Rough figures, taken from calculations and perturbed at random.

Based on approximate PBE0, the binding energy (positive if they attract) (Al_Ga(0) + Fe_Ga(-1) → Al_Ga–Fe_Ga(-1)) for Al on Ga's site next to Fe on Ga's site in β-Ga2O3 (C2/m) is estimated at 0.22 eV.
The approximate hybrid DFT (HSE06) data give the binding energy (positive if they attract) (Hf_Y(0) + Zr_Y(0) → Hf_Y–Zr_Y(0)) for the Hf-Zr pair (Hf(Y)–Zr(Y)) in cubic O₃Y₂ as 0.45 eV.
In the approximate hybrid DFT (HSE06) description of the In-on-Al or In-on-Ga substitutional defect at the interface of AlN on (0001) GaN (2.85×10¹⁴ per cm²), the partition energy (inside AlN less inside GaN) is -0.04 eV.
For interstitial F at the Al₀.₅Ga₀.₅As/GaAs(001) interface (1.56×10¹⁴ per cm²), the segregation energy (from the interior of GaAs) at the approximate DFT (r2SCAN) level of theory is -0.9 eV.
Modelling Ga on Mg's site next to N on O's site in MgO (Fm-3m) with approximate hybrid DFT (HSE06), one finds that the transition level above valence band (0/-2) is about 6.27 eV.
System: the O-on-As substitutional defect at the interface of AlAs on (001)-oriented GaAs (1.56×10¹⁴ per cm²) (remark: a nearly equal site gives another shift); functional: approximate hybrid DFT (HSE06); partition energy (inside AlAs less inside GaAs): about -1.01 eV.
[approximate hybrid DFT (HSE06)] The migration barrier (in all three dimensions) for diffusion of interstitial Au in AlAs (F4̄3m, zinc-blende, q = +1) is 0.27 eV.
